Rough figures, taken from calculations and perturbed at random.

Note that the approximate r2SCAN+rVV10 with HSE06 band edges conduction offset (film less substrate) for Li2S(111) with a LaOCl(001) overlayer is about -1.4 eV.
For interfacial Li_i in Si0.5Ge0.5/Si(111) (impurity sheet density 1.95×10¹⁴ cm⁻²) (remark: the alloy is an ordered stand-in), the segregation energy (from the interior of Si0.5Ge0.5) at the approximate hybrid DFT (HSE06) level of theory is 0.00 eV.
Approximate DFT (r2SCAN) | a nearest-neighbor N_Si–Ni_i pair in diamond cubic silicon (remark: the host may rearrange around N_Si–Ni_i(0)) | transition level above valence band (+1/0) | about 0.07 eV
According to approximate DFT (r2SCAN), the transition level above valence band (0/-3) for F on O's site next to a vacancy of O in HfZrO4 (Pc, an ordered alloy) equals 4.3 eV.
Density functional theory with approximate hybrid DFT (HSE06) puts the metastable transition level below conduction band (-1/-2) for a nearest-neighbor F_O–V_In pair in bixbyite indium oxide (Ia-3) at 1.0 eV.
Based on approximate DFT (r2SCAN), the upper bound on the migration barrier (in all three dimensions) for interstitial In diffusion in monoclinic zirconia (charge state +1) is estimated at 2.68 eV.
Approximate DFT (r2SCAN) predicts the migration barrier (in all three dimensions) for V_Al-mediated Si_Al diffusion in fcc aluminum to be about 0.6 eV.
Note that the approximate r2SCAN+rVV10 work of separation for Pt(111)/ThN(111) is about 5.5 J/m².
The approximate DFT (r2SCAN) result for the top of the highest hop in which the guest moves of V_Ga-mediated Ti_Ga diffusion in zinc-blende gallium phosphide (charge state -2) is 0.6 eV.
The hole barrier from the first layer into the second that approximate HSE06 + SOC assigns to the interface of InGaSb (6.25% In) with AlGaSb (56.25% Al) grown on AlAs0.0625Sb0.9375(001) is 0.3 eV.
The value we adopt for the approximate r2SCAN+rVV10 work of separation of Co(0001)/ZrN(001) (rock salt structure) is about 2.78 J/m².
The conduction offset (film less substrate) that approximate r2SCAN+rVV10 with HSE06 band edges assigns to CuInTe2(110) with an InSb(110) overlayer is -0.4 eV.
In the case of Li_i at the Si/Si0.75Ge0.25(001) heterointerface (impurity sheet density 1.66×10¹⁴ cm⁻²) (remark: the alloy is an ordered stand-in), the partition energy (inside Si less inside Si0.75Ge0.25) from approximate DFT (r2SCAN) is 0.12 eV.
For a nearest-neighbor P_C–Sc_Si pair in 4H-silicon carbide, the approximate DFT (r2SCAN) transition level above valence band (+1/0) is 0.2 eV.
